# Values estimated by a neural network for known or invented materials (not first-principles results)

Q: What does ML-DFT-r2SCAN give for K5Rb5Pa2S10 (space group P2) (at T = 300 K)?
A: The lattice thermal conductivity in 100 nm grains is 0.65 W/(m K).

Q: What does ML-DFT-r2SCAN give for ScZrCuZn (space group F-43m)?
A: The elastic constant (C11) is 139 GPa.

Task: estimate the ML-r²SCAN+rVV10 result for Ca8Sb5Au3 (space group P312).
Answer: highest phonon frequency 220 cm-1

Task: estimate the ML-r²SCAN+rVV10 shifted to the HSE06 gap result for C8H6CdClN3O3S (space group P21).
Answer: refractive index at long wavelengths 1.81